Machine-learning estimates for possibly hypothetical materials

Calculations on a film of Rh₃Se₈ on InGaAs₂(001) with ML-r2SCAN with HSE06 band edges (remark: this method failed a lab check) yield an electron injection barrier of 0.0 eV.
With ML-r2SCAN+rVV10, we obtain for C₈H₁₀CuN₈O₆ in No. 2 an effective hole mass of 20 m_e.
With ML-r2SCAN+rVV10 with HSE06 band edges, we obtain for Sb(0001) on HfSiO4(100) (zircon structure) an electron injection barrier of 2.7 eV.
With ML-r2SCAN+rVV10, we obtain for Pt₂TeSe₄ in No. 157 an estimated band gap of 0.0 eV.
Calculations on amorphous SiO2/HfO2 with an oxide layer of 75% Mo and 25% Pm with ML-r²SCAN (remark: a learned potential made the glass; this method failed a lab check; the HfO2 is largely crystalline) yield a threshold voltage shift ΔV_th of -0.32 V.
Calculations on the Sr₀.₅Pb₀.₅Zr₀.₇₅Hf₀.₂₅O₃/NaNbO₃ heterojunction grown on KTaO₃(001) with an ML model of a dielectric-dependent hybrid + SOC (remark: this method failed a lab check) yield an electron barrier from the first layer into the second layer of -1.6 eV.
With ML-HSE06, we obtain for a vanadium-site vacancy in CsRbNa₄NbVS₈ in No. 40 (remark: further charges may be stable) an ε(0/−) − E_v of 2.1 eV.
Calculations on cubic KBr(100) covered by cubic KZnF₃(110) with ML-r2SCAN+rVV10 with HSE06 band edges yield a hole barrier from the film into the substrate of -1.9 eV.
With ML-HSE06, we obtain for Mg₃Pt₁₅SeS₂ in No. 10 an estimated band gap of 0.0 eV.
Calculations on β-Ga2O3/β-Al0.5In0.5GaO3 on β-Al0.75Ga1.25O3(010) with an ML model of a dielectric-dependent hybrid + SOC (remark: this method failed a lab check) yield an electron barrier from the first layer into the second layer of -0.2 eV.
With ML-r²SCAN, we obtain for CuIr₅S₈ in No. 107 a shear elastic modulus of 66 GPa.
Calculations on the In₀.₁₈₇₅Al₀.₁₂₅Ga₀.₆₈₇₅As₀.₅P₀.₅/InAs₀.₈₇₅Sb₀.₁₂₅ heterojunction grown on InSb(001) with ML-HSE06 + SOC (remark: this method failed a lab check) yield an electron barrier from the first layer into the second layer of -0.2 eV.
With ML-r²SCAN, we obtain for a film of La₄Rh₃ on c-BN(001) an energy per unit interface area of 3.0 J m-2.
Calculations on Cs₄Ag₄Se₃S in No. 4 with ML-r²SCAN yield an ε(0) of 9.
With ML-r²SCAN, we obtain for Pt with Mg in solid solution (800 K) a GB segregation free energy of 0.1 eV.
With ML-r2SCAN+rVV10, we obtain for C₁₀Rb₁₄O₃S in No. 2 an effective hole mass of 7 m_e.
Calculations on a pair of Ge_Co and Co_Ge antisite defects in La₃Co₄Ge₄ in No. 71 (charge: 0) with ML-r²SCAN yield a formation energy of a pair of neighbouring anti-site defects of 1.0 eV.
With ML-r2SCAN+rVV10 with HSE06 band edges, we obtain for fcc Th(111) deposited on rock-salt KF(100) (remark: this method failed a lab check) an electron injection barrier of 1.2 eV.
With ML-r²SCAN, we obtain for SrLiGe₃ in No. 107 a shear elastic modulus of 24 GPa.
With ML-r2SCAN+rVV10, we obtain for half-Heusler NbFeSb(110) covered by orthorhombic YFeO₃(001) (remark: this method failed a lab check) an interface separation energy of 2.6 J m-2.
With ML-r²SCAN, we obtain for Zr₃Sb in No. 82 an estimated band gap of 0.0 eV.
With ML-r²SCAN, we obtain for Li2Eu5O8 in C2/m a plasma energy of 0.5 eV.
Calculations on monolayer WSe2 on Hf(10-10) with ML-r2SCAN+rVV10 yield a W_ad (unrelaxed) of 1.7 J m-2.
Calculations on Pb(111) on ZrC(001) (rock salt structure) with ML-r2SCAN+rVV10 (remark: this method failed a lab check) yield a work of interfacial separation per unit area of 1.2 J m-2.